# Neural-network predictions for possibly hypothetical materials

Compound  Symmetry  Theory  Remark  Predicted direct band gap [eV]
AgTl₅S₈  No. 81  ML-r2SCAN+rVV10  -  0.34
RaBa₂Se₃  No. 164  ML-r2SCAN+rVV10  -  2.58
Ru₅O₁₂As₂  No. 105  ML-r2SCAN+U  -  0.48
B₁₂H₉ClN₂S  No. 2  ML-r2SCAN+rVV10  -  3.59
BiBrO₅  No. 18  ML-r2SCAN+U  -  3.54
AlNdCaO₄  No. 62  ML-HSE06  4f levels left out  5.58
TlAsSe₂S₂  No. 8  ML-r2SCAN+rVV10  -  1.36
LiK₃Rb₂Cl₆  No. 12  ML-r2SCAN+rVV10  -  5.69
Na₄Ni₃FeAs₄O₁₆  No. 6  ML-r2SCAN+U  -  1.82
C₂₆H₁₀N₄Se₄  No. 146  ML-r2SCAN+rVV10  -  0.72
NiSr₂TeO₆  No. 12  ML-r2SCAN+U  -  3.01
Y₂Rb₄IBr₂Cl₉  No. 119  ML-r²SCAN  -  2.63